Estimated by a model fitted to DFT

monoclinic Ga₂O₃, Ga–W complex (Gaᵢ–W_Ga)
functional: surrogate hybrid DFT (HSE06)
binding energy of the complex for Fermi level at the host's own trapped hole's level (> 0 is attractive): -2.52 eV

alpha-quartz GeO2 (P3121), Cu on Ge's site next to Mg on Ge's site
functional: ML-predicted hybrid DFT (HSE06)
binding energy of the complex for Cu_Ge²⁻ + Mg_Ge²⁻ → (Cu_Ge–Mg_Ge)⁴⁻ (> 0 is attractive): -1.74 eV

GaAs, Li–O complex (Liᵢ–O_As)
functional: ML-estimated hybrid DFT (HSE06)
binding energy of the complex for O_As⁺ + Liᵢ⁺ → (O_As–Liᵢ)²⁺ (> 0 is attractive): -0.14 eV

zinc-blende ZnSe (F-43m), Lu on Zn's site next to interstitial Na
functional: ML-estimated hybrid DFT (HSE06)
binding energy of the complex for p-type limit, E_F = E_v (> 0 is attractive): -0.31 eV

4H-SiC (P63mc), Cd on Si's site next to Cl on C's site
functional: ML-estimated hybrid DFT (HSE06)
binding energy of the complex for Cd_Si²⁻ + Cl_C⁺ → (Cd_Si–Cl_C)⁻ (> 0 is attractive): 2.42 eV

cubic Y₂O₃, Mg–Ca complex (Mg_Y–Ca_Y)
functional: ML-predicted hybrid DFT (HSE06)
binding energy of the complex for Ca_Y⁰ + Mg_Y⁺ → (Ca_Y–Mg_Y)⁺ (> 0 is attractive): 0.85 eV

cubic BAs (#216), Si–Se complex (Si_B–Se_As)
functional: ML-hybrid DFT (HSE06)
binding energy of the complex for p-type limit, E_F = E_v (> 0 is attractive): -0.62 eV

CdTe, Ti–P complex (Ti_Cd–P_Te)
functional: ML-predicted hybrid DFT (HSE06)
binding energy of the complex for P_Te⁻ + Ti_Cd⁰ → (P_Te–Ti_Cd)⁻ (> 0 is attractive): 0.21 eV

ordered Hf₀.₅Zr₀.₅O₂ (#7), Se–Mn complex (Se_O–Mn_Zr), ordered alloy
functional: ML-predicted hybrid DFT (HSE06)
binding energy of the complex for Mn_Zr⁻ + Se_O²⁺ → (Mn_Zr–Se_O)⁺ (> 0 is attractive): 1.87 eV

2H-WSe₂, H–Mg complex (Hᵢ–Mg_W)
functional: ML-estimated hybrid DFT (HSE06)
binding energy of the complex for p-type limit, E_F = E_v (> 0 is attractive): 0.58 eV

low quartz (SiO₂), Fe–Sn complex (Feᵢ–Sn_Si)
functional: ML-estimated hybrid DFT (HSE06)
binding energy of the complex for neutral pair from neutral constituents (> 0 is attractive): 0.99 eV

rutile (TiO₂), N–In complex (Nᵢ–In_Ti)
functional: ML-predicted hybrid DFT (HSE06)
binding energy of the complex for Fermi level at the host's own trapped hole's level (> 0 is attractive): 0.24 eV